According to ML-r2SCAN with spin–orbit coupling, Cs2Cd3SiP4 (space group C222) has a conduction spin splitting of 0.0 meV.
According to ML-DFT (r2SCAN), CaAuSnRu2 (space group I4mm) has a lowest plasma frequency of 2.51 eV.
According to ML-r2SCAN+rVV10 with HSE06 band edges, the FeCo(110)/BaAgSb(10-12) contact (remark: this method failed a lab check) has a hole barrier of 0.03 eV.
At the ML-r2SCAN+rVV10 level, As (space group Cmce) shows a zero point energy of 30.2 meV/atom.
At the ML-DFT (r2SCAN) level, Ti5Ge2H8 (space group P4/mmm) shows a density of 4.83 g/cm³.
At the ML-DFT (r2SCAN) level, Nd2Al14Fe2Sn9 (space group I4/mmm) shows an interband ε2 (1 eV) of 49.0.
At the ML-DFT (r2SCAN) level, Ba3Re(CN)3 (space group P63/m) shows a mean phonon frequency of 377 cm-1.
At the ML-DFT (r2SCAN) level, Ag2Cu2NpS4 (space group C2/m) shows an electron density of states mass of 5.7 m_e.
According to ML-DFT (r2SCAN), Ba21Hf7TiCo2Cu14Ag3 (space group Pm) has a resistivity times mean free path along worst axis of 100 ×10⁻¹⁶ Ω m².
At the ML-r2SCAN+rVV10 shifted to the HSE06 gap level, Pb2CdBr6 (space group P-31m) shows a refractive index at 589 nm (across c) of 2.24.
At the ML-r2SCAN+rVV10 level, Ca2HOBr (space group I-4m2) shows a distance to the next conduction band of 0.91 eV.
According to ML-DFT (r2SCAN), LaPd8In2 (space group C2/m) has a reflectance (633 nm) of 56.6 %.
According to ML-r2SCAN+U, Pa2V3O8 (space group C2/m) has a mean phonon frequency of 331 cm-1.
At the ML-r2SCAN shifted to the HSE06 gap level, BaCu2O3 (space group I41/amd) shows a refractive index at 589 nm (across c) of 2.57.
At the ML-DFT (r2SCAN) level, TcTeSe (space group F-43m) shows a longitudinal sound speed of 3.98 km/s.
According to ML-r2SCAN+U, Cr3Rh3O11 (space group Cmcm) has a spin polarisation of current of 85 %.
At the ML-r2SCAN shifted to the HSE06 gap with spin–orbit coupling level, SrIn2AsP (space group P21/m) shows a birefringence at long wavelengths of 0.207.
At the ML-r2SCAN+rVV10 level, CaAl4Se7 (space group Pc) shows a distance to the next valence band of 0.006 eV.
At the ML-r2SCAN+rVV10 level, Sr3Zr2Ta9Te15S6 (space group P-6m2) shows a resistivity times mean free path of 61.0 ×10⁻¹⁶ Ω m².
At the ML-DFT (r2SCAN) level, Sr3GeS4 (space group Pmm2) shows a largest harvesting figure of 3.80 GPa.
At the ML-r2SCAN+rVV10 shifted to the HSE06 gap level, AuP (space group C2/m) shows an efficiency of an ideal solar cell 0.5 μm thick by direct absorption of 15.2 %.
At the ML-DFT (r2SCAN) level, La2Ag4Zn3 (space group Fmmm) shows a longitudinal sound speed of 3.65 km/s.
At the ML-DFT (r2SCAN) level, Hf2O (space group I4/mcm) shows a cohesive energy of 7.09 eV/atom.
According to ML-DFT (r2SCAN), Pd3AgTe (space group P21/m) has a volume of 17.5 Å³/atom.